These calculated values have been blurred a little, so none is exact.

For the (S$_{Si}$–Ga$_{Si}$) defect complex in diamond cubic silicon, the binding energy E$_{b}$ (neutral defects, positive means attraction) at the approximate hybrid DFT (HSE06) level of theory is 1.9 eV.
Question: For the (B$_{Si}$–B$_{Si}$) defect complex in hafnon (hafnium silicate) (remark: the host may rearrange around B_Si–B_Si(0)), what is the binding energy E$_{b}$ (neutral defects, positive means attraction) in approximate hybrid DFT (HSE06)? Answer: about 0.52 eV.
The approximate hybrid DFT (HSE06) value of the binding energy E$_{b}$ (neutral defects, positive means attraction) for the (Na$_{i}$–B$_{Si}$) defect complex in α-quartz silica (P3$_{2}$21, No. 154) is 6.7 eV.
We report the approximate hybrid DFT (HSE06) binding energy E$_{b}$ (neutral defects, positive means attraction) for Ga on Zr's site next to Hf on Zr's site in monoclinic ZrO2 (P21/c) as 0.49 eV.
Approximate hybrid DFT (HSE06) | Ca on Ga's site next to Zn on Ga's site in beta-Ga2O3 (C2/m) | binding energy E$_{b}$ (neutral defects, positive means attraction) | 1.01 eV
Note on the (Te$_{As}$–N$_{As}$) defect complex in cubic gallium arsenide: binding energy E$_{b}$ (neutral defects, positive means attraction) with approximate hybrid DFT (HSE06) is -0.1 eV.
For the binding energy E$_{b}$ (neutral defects, positive means attraction) of the (Si$_{C}$–S$_{C}$) defect complex in cubic diamond (carbon), approximate hybrid DFT (HSE06) yields about 0.24 eV.
Modelling B on Si's site next to C on Si's site in zinc-blende SiGe (F-43m, an ordered alloy) (remark: B_Si–C_Si(-1) can rearrange into a lower defect; B_Si(-1) can rearrange into a lower defect; C_Si(0) can rearrange into a lower defect) with approximate hybrid DFT (HSE06), one finds that the binding energy E$_{b}$ (neutral defects, positive means attraction) is about -0.4 eV.
Here the binding energy E$_{b}$ (neutral defects, positive means attraction) for the (S$_{P}$–O$_{P}$) defect complex in 3C-gallium phosphide (remark: the host may rearrange around O_P–S_P(0)) is given by approximate hybrid DFT (HSE06) as about 1.81 eV.
The entry for the (Si$_{Ga}$–Mg$_{Ga}$) defect complex in zinc blende gallium phosphide records the approximate hybrid DFT (HSE06) binding energy E$_{b}$ (neutral defects, positive means attraction) as 2.36 eV.
For reference, the approximate hybrid DFT (HSE06) binding energy E$_{b}$ (neutral defects, positive means attraction) for Si on C's site next to vanadium (V, which isn't a vacancy) on Si's site in 4H-SiC (P63mc) is about 0.68 eV.
In the case of the (Si$_{Ga}$–Hf$_{In}$) defect complex in monoclinic InGaZnO$_{4}$ (IGZO) (P2/m, No. 10, ordered alloy structure), the binding energy E$_{b}$ (neutral defects, positive means attraction) from approximate hybrid DFT (HSE06) is about 0.15 eV.
Here the binding energy E$_{b}$ (neutral defects, positive means attraction) for As on Si's site next to Sn on Si's site in α-quartz SiO2 (P3221) is given by approximate hybrid DFT (HSE06) as about 0.72 eV.
For the (F$_{i}$–As$_{N}$) defect complex in wurtzite gallium nitride (remark: As_N–F_i can rearrange into a lower defect; F_i can rearrange into a lower defect), the approximate hybrid DFT (HSE06) binding energy E$_{b}$ (neutral defects, positive means attraction) is about 0.59 eV.
The approximate hybrid DFT (HSE06) number for the binding energy E$_{b}$ (neutral defects, positive means attraction) of Mg on Si's site next to interstitial F in 4H-SiC (P63mc) is 2.94 eV.
Density functional theory with approximate hybrid DFT (HSE06) puts the binding energy E$_{b}$ (neutral defects, positive means attraction) for Ga on Zn's site next to Li on Zn's site in wurtzite ZnO (P63mc) (remark: a level of Li_Zn(0) may be missing; Li_Zn probably holds its hole too weakly here) at 2.7 eV.
This section concerns the (Zr$_{La}$–Y$_{La}$) defect complex in A-lanthanum oxide (remark: a level of Zr_La(0) may be missing), whose binding energy E$_{b}$ (neutral defects, positive means attraction) in approximate hybrid DFT (HSE06) is 0.95 eV.
Based on approximate hybrid DFT (HSE06), the binding energy E$_{b}$ (neutral defects, positive means attraction) for the (Cu$_{Zn}$–Cl$_{O}$) defect complex in wurtzite zinc oxide (P6$_{3}$mc, No. 186) is estimated at 0.82 eV.
